Estimates, from a fitted model

Columns: ML-estimated bulk modulus B [gigapascals]; ML-estimated enthalpy of formation ΔH_f [eV per atom]; ML-estimated Young's modulus [GPa]; ML-estimated thermal conductivity [W/(m K)]; ML-estimated rigidity [GPa]
Cd0.93Ag0.07, 54 0.00 45 72 16
Ba7H12I2, 27.2 -0.89 44 1.68 18
HoRh12, 232 -0.14 300 52 120
La0.61Gd0.39, 30.7 -0.06 42 7.5 17
Ag2HgCS5, 23.6 -0.08 24 0.430 9
Dy0.95Ho0.05, 41.4 -0.06 61 8.1 25
Ca6MgSn3O13, 132 -2.84 180 3.68 72
Ca(PtSb3)4, 93 -0.47 80 1.97 31
LiSb3F10, 24.5 -2.50 33 0.86 13
CrHSe2, 43.0 -0.50 61 3.62 25
gallium(I) fluoride, 29.1 -1.82 46 6.7 19
ZnSn0.7Ge0.3P2, 75 -0.29 110 7.1 43
LuRh0.4Co1.6Ge2, 138 -0.61 170 22.1 65
TmRhSi3, 131 -0.77 160 17.5 59
In0.9937Ni0.0203Pd0.812Au0.172, 113 -0.54 80 34.3 30
NaBa0.4Sn1.6O4, 122 -2.15 150 2.97 60
CaHfF6, 44.6 -4.10 65 4.52 25
Ba1.85Eu0.15CaOsO6, 128 -2.58 150 2.45 58
BaRu10Sb6, 154 -0.22 170 2.80 65
AlCMo [#63], 197 -0.28 290 19.0 120
As4H4NClO6, 25.0 -0.98 35 1.42 14
BrPt3Si, 92 -0.53 90 13.8 33
O0.3N0.7, 5.6 0.27 7.6 2.81 3.0
K3ScF6, 35.7 -3.58 45 2.18 18
Ca2CuAl4Sn2 [#139], 61 -0.43 80 26.1 32
NSe, 12.8 0.61 21 3.32 8
Eu0.51Ba0.49GeO3, 82 -2.63 100 2.14 41
Si1.5SnGe1.5Te4, 33.1 -0.20 38 0.78 15
Yb3TaFe2S4O17, 63 -2.26 90 2.37 35
NiH2SeO5 [#15], 54 -1.04 75 3.07 30
EuCr4O8, 190 -2.59 230 4.68 90
In2Ti2O7 [#227], 216 -2.65 240 2.18 90